ML-RPBE predicts that the (010) surface of RbMnZn11Sn2 (Cmmm) has a H adsorption energy (RPBE) of 0.25 eV.

an ML model of the study of adsorption in HSE06 (starting from r²SCAN's structures) predicts that the (201) surface of Li3TaN4 (Cmmm) has a HSE06 ΔE_ads(H) of -0.70 eV.

ML-r2SCAN predicts that the NiPZr₄ (101) surface (P4/nbm) has a r²SCAN adsorption energy of O of -3.40 eV.

ML-r2SCAN predicts that the (102) surface of MnCoGa2 (P4/mmm) has a r²SCAN adsorption energy of Cl of -1.27 eV.

ML-RPBE gives the Bi₆PtTe₂ (101̄0) surface (P3̄m1) a H adsorption energy (RPBE) of 0.21 eV.

an ML model of the study of adsorption in HSE06+D4 (starting from r²SCAN's structures) gives the CuP₄Sr₂Zn₃ (022̄1) surface (P3̄m1) an E_ads of CO (HSE06+D4) of -0.72 eV.

an ML model of the study of adsorption in HSE06 (starting from r²SCAN's structures) predicts that the AsNi₂Y₅ (112) surface (I4/mcm) has an adsorption energy E_ads of CH₃ calculated with the HSE06 hybrid functional of -0.20 eV.

ML-RPBE predicts that the PuS₈W₆ (112̄0) surface (R3̄) has an O adsorption energy (RPBE) of 0.04 eV.

ML-r2SCAN gives the AlNb₂Ni₃ (101̄2) surface (P6₃/mmc) a r²SCAN adsorption energy of C of 1.18 eV.

ML-r2SCAN predicts that the InPd₇ (111) surface (Fm3̄m) has a r²SCAN adsorption energy of H of -0.73 eV.

ML-RPBE predicts that the (0001) surface of Ta7Ru5 (P6122) has an O adsorption energy (RPBE) of -2.11 eV.

an ML model of the study of adsorption in HSE06 (starting from r²SCAN's structures) gives the Al₃Mn₃Si₂ (013) surface (Pnna) a HSE06 ΔE_ads(H) of -0.59 eV.